Values estimated by a neural network for materials that may not exist (not first-principles results):

Within ML-r2SCAN meta-GGA, Zr2Rh on ZnSe(110) is found to have an interfacial energy of -0.18 J/m2.
Within ML-r2SCAN meta-GGA, the TiAl₂/AlGaN₂(0001̄) metal-semiconductor junction is found to have an interfacial energy of 0.01 J/m2.
the Nb₃Ir/GaN(101̄0) metal-semiconductor junction was studied in ML-r2SCAN meta-GGA, where its interfacial energy equals 1.49 J/m2.
Ru2Si on BAs(001) was studied in ML-r2SCAN meta-GGA, where its interfacial energy equals 1.14 J/m2.
the TaMoN/Si(110) metal-semiconductor junction, with segregated Pt was studied in ML-r2SCAN meta-GGA, where its interfacial energy equals -0.11 J/m2.
Within ML-r2SCAN meta-GGA, the TaB/ZnTe(001) metal-semiconductor junction is found to have an interfacial energy of 2.13 J/m2.
Within ML-r2SCAN meta-GGA, the VPt/4H-SiC(0001̄) metal-semiconductor junction is found to have an interfacial energy of 1.29 J/m2.
the Er₅Si₃/Si(110) metal-semiconductor junction, with segregated Se was studied in ML-r2SCAN meta-GGA, where its interfacial energy equals -0.09 J/m2.
Within ML-r2SCAN meta-GGA, the ZrGe₂/H-terminated diamond(110) metal-semiconductor junction is found to have an interfacial energy of 0.38 J/m2.
the VRh/ZnS(001) metal-semiconductor junction was studied in ML-r2SCAN meta-GGA, where its interfacial energy equals 0.75 J/m2.
Within ML-r2SCAN meta-GGA, the Ni₃Sn₄/ZnO(101̄0) metal-semiconductor junction is found to have an interfacial energy of 1.12 J/m2.
Tl on Ge(111) was studied in ML-r2SCAN meta-GGA, where its interfacial energy equals 0.56 J/m2.
Mg2La on In2AsP(001) was studied in ML-r2SCAN meta-GGA, where its interfacial energy equals -1.61 J/m2.
the TiRe/ZnO(101̄0) metal-semiconductor junction was studied in ML-r2SCAN meta-GGA, where its interfacial energy equals -0.64 J/m2.
Within ML-r2SCAN meta-GGA, the ErAu₂/diamond(001) metal-semiconductor junction is found to have an interfacial energy of 4.27 J/m2.
Within ML-r2SCAN meta-GGA, the AuAl₂/AlGaN₂(101̄0) metal-semiconductor junction is found to have an interfacial energy of 1.05 J/m2.
the Mg₂La/H-terminated diamond(110) metal-semiconductor junction was studied in ML-r2SCAN meta-GGA, where its interfacial energy equals -0.06 J/m2.
the EuSi₂/H-terminated diamond(110) metal-semiconductor junction was studied in ML-r2SCAN meta-GGA, where its interfacial energy equals 0.04 J/m2.
Mo3Si on GaP(001) was studied in ML-r2SCAN meta-GGA, where its interfacial energy equals 1.27 J/m2.
the Dy/ZnO(0001) metal-semiconductor junction was studied in ML-r2SCAN meta-GGA, where its interfacial energy equals -7.10 J/m2.
the Y₅Si₃/β-Ga₂O₃(001) metal-semiconductor junction was studied in ML-r2SCAN meta-GGA, where its interfacial energy equals -3.93 J/m2.
the ScPd₂Ga/ZnO(0001) metal-semiconductor junction was studied in ML-r2SCAN meta-GGA, where its interfacial energy equals -2.59 J/m2.
the Ta₅Si₃/Cd₂SeTe(110) metal-semiconductor junction was studied in ML-r2SCAN meta-GGA, where its interfacial energy equals 1.43 J/m2.
the V₂B₃/GaN(0001) metal-semiconductor junction was studied in ML-r2SCAN meta-GGA, where its interfacial energy equals 2.25 J/m2.
Within ML-r2SCAN meta-GGA, RuO2 on 4H-SiC(000-1) is found to have an interfacial energy of -3.48 J/m2.
ScSn2 on ZnO(0001) was studied in ML-r2SCAN meta-GGA, where its interfacial energy equals -3.34 J/m2.
Within ML-r2SCAN meta-GGA, the ScIn₃/AlN(0001̄) metal-semiconductor junction is found to have an interfacial energy of 1.43 J/m2.
the MoNi₃/4H-SiC(0001̄) metal-semiconductor junction was studied in ML-r2SCAN meta-GGA, where its interfacial energy equals 1.39 J/m2.
PdSb on ZnO(0001) was studied in ML-r2SCAN meta-GGA, where its interfacial energy equals 1.18 J/m2.
the FeGe/CdS(0001̄) metal-semiconductor junction was studied in ML-r2SCAN meta-GGA, where its interfacial energy equals 1.29 J/m2.
the Zr₅Ge₃/AlP(110) metal-semiconductor junction was studied in ML-r2SCAN meta-GGA, where its interfacial energy equals 0.57 J/m2.
the YGe/β-Ga₂O₃(100) metal-semiconductor junction was studied in ML-r2SCAN meta-GGA, where its interfacial energy equals -4.21 J/m2.